Estimates, from a fitted model

So the ML-estimated bandgap of HfGe3Pb3Se11 is 0.93 electron volts.
What's the ML-estimated band gap of AlP0.99As0.01? It's 2.11 eV.
ML-estimated band gap [Ge0.1Pb0.5Se0.9S0.5] = 0.99 electron volts
Hi all, just a reminder that the ML-estimated band gap of Pt0.25Pd0.75Se2 is 0.17 electron volts.